These calculated values have been blurred a little, so none is exact.

The approximate HSE06 value of the Eb (> 0 is attractive) for neutral defects for a nearest-neighbor Fᵢ–Ca_{Hf} pair in m-HfO₂ (remark: Ca_Hf–F_i(-1) can rearrange into a lower defect; the host may rearrange around Ca_Hf–F_i(-1); Ca_Hf–F_i can rearrange into a lower defect; the host may rearrange around Ca_Hf(0); the host may rearrange around F_i(0); F_i can rearrange into a lower defect) is 0.9 eV.
For a GeSe/PtSe₂ heterobilayer, the band offset CBM(GeSe) − CBM(PtSe₂) expected from approximate r2SCAN+rVV10 with HSE06 band edges is 0.16 eV.
For reference, the approximate r2SCAN E(P site, 7th In₀.₅Ga₀.₅P atomic layer) − E(main interface site) for antimony substituted for phosphorus at the interface of In₀.₅Al₀.₅P grown on In₀.₅Ga₀.₅P(001) (areal density 1.55 × 10¹⁴ cm⁻²) is about 0.03 eV.
The predicted hole injection barrier for the interface between YSi and Si(111), with Ge segregated at the interface (remark: this method failed its lab check), using approximate r2SCAN with HSE06 band edges, is 0.52 eV.
Next is the Ti-terminated TiB₂(0001)/AgMg(110) interface, where approximate r2SCAN+rVV10 puts the interface separation energy at 3.0 J/m2.
The approximate r2SCAN+rVV10 value of the work of separation per unit area for the wurtz-stannite AgCd₂GaS₄(100)/trigonal BiPO₄(101̄0) interface is 0.47 J/m2.
Approximate r2SCAN predicts the shift in band alignment of Al₀.₂₅Ga₀.₇₅As with respect to GaAs for interstitial Cl at the Al₀.₂₅Ga₀.₇₅As/GaAs(001) interface (areal density 1.56 × 10¹⁴ cm⁻²) to be about 0.0 eV.
